Values estimated by a neural network (not simulated directly).

We ran ML-r²SCAN on amorphous Fe48B35P17 (remark: a learned potential made the glass) and found that its energy of formation is 0.0 eV per atom. We ran ML-r2SCAN+rVV10 with HSE06 band edges on Cr_Ga in ordered Ga₀.₇₅Al₀.₂₅Sb [P-43m, No. 215] (in the growth that favours it most) (remark: further charges may be stable) and found that its formation energy for EF in the middle of the band gap is 1.4 eV. When the Ag–Ga antisite pair in In₂AgGa₃Al₄ [P-4m2, No. 115] (charge: 0) is calculated with ML-r²SCAN, the formation energy of a pair of neighbouring anti-site defects is -0.1 eV. When TiRhPdZn [F-43m, No. 216] is calculated with ML-r²SCAN, the modulus of rigidity is 34 GPa.